Machine-learning estimates, not calculations

Compound & Method & Remark & Work of separation [J/m²] \\
\hline
I4/mmm NbGa3(101) on Cmc21 Si2N2O(100) & surrogate r²SCAN+rVV10 & this method failed a lab check: work of separation & 2.55 \\
Re(10-11)/LaRh2(111) interface & surrogate r²SCAN+rVV10 & - & 3.58 \\
YB2(10-11)/V3Si(110) interface & surrogate r²SCAN+rVV10 & - & 3.68 \\
Ni3Si(111)/Cu3Al(001) interface & surrogate r²SCAN+rVV10 & - & 3.86 \\
SrSe(100)/BAs(110) interface & surrogate r²SCAN+rVV10 & - & 0.35 \\
Ta2C(0001)/PrHg(111) interface & surrogate r²SCAN+rVV10 & - & 2.77 \\
InPO4(011)/Bi2SiO5(100) interface & surrogate r²SCAN+rVV10 & - & 1.37 \\
La4Ti3O12(10-14)/Rb2PtC2(10-10) interface & surrogate r²SCAN+rVV10 & - & 0.73 \\